| Formula | Functional | Remark | Interfacial work of separation [J m-2] |
|---|---|---|---|
| interface between TiAl(101) and Nb-terminated Nb2AlC(0001) | ML-r2SCAN+rVV10 | this method failed a lab check | 4.37 |
| interface between Pt(001) and α-cristobalite-type SiO2(001) | ML-r2SCAN+rVV10 | this method failed a lab check | 1.74 |
| interface between Au(111) and VSi2(0001) | ML-r2SCAN+rVV10 | this method failed a lab check | 2.51 |
| interface between Tl(0001) and NbB(010) | ML-r2SCAN+rVV10 | this method failed a lab check | 2.22 |
| Ni(001) on Ta-ended Ta2B(001) (CuAl2 structure) | ML-r2SCAN+rVV10 | this method failed a lab check | 5.60 |
| interface between Pd(111) and LiGaO2(010) | ML-r2SCAN+rVV10 | this method failed a lab check | 1.43 |
| Y(0001) on Li-ended LiAlO2(101) (γ-LiAlO2 structure) | ML-r2SCAN+rVV10 | this method failed a lab check | 1.31 |
| Fe(110) on LaInO3(010) (orthorhombic perovskite structure) | ML-r2SCAN+rVV10 | this method failed a lab check | 2.78 |